* monoclinic Zn₂NiMoO₆ (space group P2₁/c): ML-r2SCAN optical permittivity ε_opt 6.54
* BaAgP3O9 (space group P212121): ML-HSE06 optical permittivity ε_opt 2.57
* tetragonal PaCl₄ (space group I4₁/amd): ML-r2SCAN+rVV10 and HSE06 optical permittivity ε_opt 3.79
* triclinic Ba₄Fe₂Hf₂O₁₁ (space group P1): ML-HSE06 optical permittivity ε_opt 4.36
* Na10Be4Si4O17 (space group P-43m): ML-HSE06 optical permittivity ε_opt 2.34
* rhombohedral Y₃ScO₆ (space group R3̄): ML-HSE06 optical permittivity ε_opt 3.58
* monoclinic MnMo₂F₆ (space group C2/c): ML-HSE06 optical permittivity ε_opt 2.70
* trigonal ScAlIrO₆ (space group P3̄1c): ML-B3LYP optical permittivity ε_opt 6.94
* monoclinic Ba₂La(CO₃)₃F (space group P2₁/m): ML-r2SCAN optical permittivity ε_opt 2.90
* NaLiPbO3 (space group I4/m): ML-HSE06 optical permittivity ε_opt 3.67
* orthorhombic Fr₇EuHg₇I₂₃ (space group Pna2₁): ML-r2SCAN optical permittivity ε_opt 4.16
* monoclinic CaSi(PO₄)₂ (space group C2/m): ML-r2SCAN optical permittivity ε_opt 2.77